Task: estimate the ML-r2SCAN+rVV10 result for the FeF2 (110) (P4_2/mnm)/Cu2O (110) (Pn-3m) interface.
Answer: interface dipole potential 0.45 eV

Task: estimate the ML-r2SCAN result for RuNi2InN in P4/mmm.
Answer: Debye characteristic temperature 429 K